Estimates, from a fitted model

# ML-estimated coefficient of thermal conductivity [W/(m K)]; ML-estimated Debye temperature [kelvins]; ML-estimated fusion temperature [K]
Li3Y2SbP2: 3.02 377 1720
Cu0.75Ag0.2Si0.1In0.9Te2: 1.36 188 994
AlSnSe3: 1.16 196 1007
NbFe2Sb2O8: 1.60 356 1299
Dy4Cr6Ni3S18: 1.45 338 1471
Ce3Sb5Pd: 2.75 218 1646
LiLaF4 (I4_1/a, No. 88): 4.39 369 1176
MnZn1.4Co0.6O4: 2.91 468 1511
SmP3Br12: 0.64 126 433
CsY0.99Er0.01F4: 1.73 256 1173
Nb0.96Re0.04CoP: 8.8 481 1965
YSbSe2O: 1.65 221 1313
F4Ge0.6Si0.4: 2.05 231 317
ScSe0.06Te0.94: 7.5 269 1963
CdPdS2: 3.21 226 1200
K3LiAg6Te4S: 0.378 157 1053
In2Sb3As: 2.08 185 716
ErCuP2: 23.3 312 1453
Mg2RuSe4: 1.50 241 1272
LiAgO: 2.94 273 1053
Cr2IrS4: 4.15 335 1599
InGa2PSe6: 0.92 194 1032
Os0.97B0.03 (Fd-3m, No. 227): 68 463 3121
KSrF3: 3.16 336 1372